Neural-network predictions:

We ran ML-r2SCAN meta-GGA on TaY₂Ba₃N₆ in C2/m and found that its plasma frequency is 2.22 eV.